Crystal	Functional	Work per unit area to rigidly separate the interface [J m-2]
Pt (110)/1L GaS contact	ML-r²SCAN+rVV10	1.3
Cu₃Au (111)/1L WSSe (S side down) contact	ML-r²SCAN+rVV10	0.7
Mo (111)/1L MoTe₂ contact	ML-r²SCAN+rVV10	1.7
Al (100)/1L MoSSe (S side down) contact	ML-r²SCAN+rVV10	0.5
Sb (0001)/1L GaSe contact	ML-r²SCAN+rVV10	0.2
Pd (100)/1L WSSe (S side down) contact	ML-r²SCAN+rVV10	1.5
Re (0001)/1L ZrNCl contact	ML-r²SCAN+rVV10	0.5
CuZn (110)/1L MoTe₂ contact	ML-r²SCAN+rVV10	0.7
monolayer SnO on Re(0001)	ML-r²SCAN+rVV10	1.6
TiSe₂/1L MoTe₂ contact	ML-r²SCAN+rVV10	0.3
NiTe₂/1L Bi₂Se₃ contact	ML-r²SCAN+rVV10	0.3
VSe₂/1L ZrSe₂ contact	ML-r²SCAN+rVV10	0.3
TiN (100)/1L WSi₂N₄ contact	ML-r²SCAN+rVV10	0.5
Pt (110)/1L BiOBr contact	ML-r²SCAN+rVV10	0.7
monolayer WSSe (S side down) on CoSi2(110)	ML-r²SCAN+rVV10	0.6
AuIn₂ (111)/1L BiOCl contact	ML-r²SCAN+rVV10	0.3
Al (110)/1L α-In₂Se₃ (octahedral In down) contact	ML-r²SCAN+rVV10	1.7
monolayer PtS2 on Sn(101)	ML-r²SCAN+rVV10	0.5
1T-TaS₂/1L Bi₂Te₃ contact	ML-r²SCAN+rVV10	0.3
Ag (100)/1L SnSe₂ contact	ML-r²SCAN+rVV10	1.1
NiTe₂/1L ZrNCl contact	ML-r²SCAN+rVV10	0.2
Pb (111)/1L PbI₂ contact	ML-r²SCAN+rVV10	0.3
AuIn₂ (111)/1L WSi₂N₄ contact	ML-r²SCAN+rVV10	0.3
NbC (100)/1L antimonene contact	ML-r²SCAN+rVV10	0.8
Zn (0001)/1L HfSe₂ contact	ML-r²SCAN+rVV10	0.5
monolayer GaTe on Os(10-10)	ML-r²SCAN+rVV10	1.6
Re (101̄0)/1L ZrNCl contact	ML-r²SCAN+rVV10	0.6
Ti₂CCl₂/1L ZrS₃ contact	ML-r²SCAN+rVV10	0.3
Ni (100)/1L ZrSe₂ contact	ML-r²SCAN+rVV10	1.6
monolayer ZrSe3 on ZrC(100)	ML-r²SCAN+rVV10	1.0
monolayer WSSe (S side down) on AuAl2(111)	ML-r²SCAN+rVV10	0.6
Ag (111)/1L MoTe₂ contact	ML-r²SCAN+rVV10	0.8